Machine-learning estimates, not calculations

Calculations on one Be atom in place of a host Hf atom as a nearest neighbour of Ta occupying one Hf site in monoclinic HfO2 (space group P21/c) with estimated HSE06 (remark: shallow levels aren't counted) yield a distance of the -2/-3 level below the conduction band of 0.15 eV.